These calculated values have been blurred a little, so none is exact

N at the As position adjacent to a Ga-on-As antisite in GaAs was studied in approximate HSE06 hybrid DFT, where its binding energy of the complex (> 0 is attractive) for Ga_{As}^0 + N_{As}^0 ⇌ (Ga_{As}–N_{As})^0 equals 0.28 eV.
Within approximate HSE06 hybrid DFT, Ti on Zr's site next to interstitial F in monoclinic ZrO2 in P21/c (remark: Ti_Zr–F_i(+1) can rearrange into a lower defect; Ti_Zr–F_i(+1) is lower with its parts further apart; the host may rearrange around Ti_Zr–F_i(+1); a lower state of Ti_Zr–F_i(+1) may be missing; the host may rearrange around Ti_Zr–F_i(0); Ti_Zr–F_i can rearrange into a lower defect) is found to have a (+/0) charge transition level above the VBM of 0.47 eV.
Within approximate HSE06 hybrid DFT, the N–vacancy pair moving on the C sublattice in SiC in #186 (4H, q = -1) is found to have a migration barrier within the (0 0 1) plane of 3.77 eV.
Within approximate r2SCAN meta-GGA, Li migration by the interstitial mechanism in GaN in P63mc (wurtzite, charge +1) is found to have a barrier to migration in the [0 0 1] direction of 0.71 eV.
Zr at the Ga position adjacent to S at the O position in monoclinic Ga2O3 was studied in approximate HSE06 hybrid DFT, where its binding energy of the complex (> 0 is attractive) for S_{O}^0 + Zr_{Ga}^+ ⇌ (S_{O}–Zr_{Ga})^+ equals -0.41 eV.
Within approximate HSE06 hybrid DFT, Ca on Al's site next to La on Al's site in alpha-Al2O3 in R-3c is found to have a (0/-) charge transition level below the CBM of 6.63 eV.
The Be–vacancy pair moving on the Y sublattice in Y2O3 in #206 (bixbyite, q = -4) was studied in approximate r2SCAN meta-GGA (remark: The guest and the vacancy have formal charges of one sign, so they may repel, and be kept together only by the definition), where its energy barrier for three-dimensional migration equals 2.57 eV.
Interstitial Ga (Ga_{i}) diffusion in YF3 in #62 (orthorhombic, q = +3) was studied in approximate r2SCAN meta-GGA, where its barrier to migration in the [0 1 0] direction equals 1.96 eV.
H in an interstitial position adjacent to Be at the B position in cubic BAs was studied in approximate HSE06 hybrid DFT, where its binding energy of the complex (> 0 is attractive) for Fermi energy at the conduction band edge equals -0.19 eV.
Within approximate r2SCAN meta-GGA, interstitial W (W_{i}) diffusion in BeO in #186 (wurtzite, q = +2, unpaired electrons: 2) is found to have a migration barrier within the (0 0 1) plane of 1.55 eV.
Interstitial Si (Si_{i}) diffusion in ZnO (q = +4) was studied in approximate HSE06 hybrid DFT, where its migration barrier within the (0 0 1) plane equals 2.39 eV.
Interstitial Al (Al_{i}) diffusion in ZnS in #216 (zinc-blende, q = +1) was studied in approximate r2SCAN meta-GGA, where its energy barrier for three-dimensional migration equals 0.77 eV.